Output of a DFT surrogate

With ML-DD-RSH-CAM, we obtain for chlorine incorporated on the sulfur sublattice (ClS) in Li4P2S6 (No. 164) (remark: further charges may be stable) a transition level above valence band (0/-1) of 2.42 eV.
With ML-r2SCAN+rVV10, we obtain for AlCrCo6P2O17 (Pnma) an energy of formation of -1.88 eV per atom.
With ML-DFT-r2SCAN, we obtain for Gd2Mg2O5 (No. 166) an energy of formation of -3.23 eV per atom.
Calculations on lead incorporated on the bismuth sublattice (PbBi) in BiOBr (No. 129) with ML-DFT-HSE06 (remark: further charges may be stable) yield a transition level above valence band (+1/0) of 0.53 eV.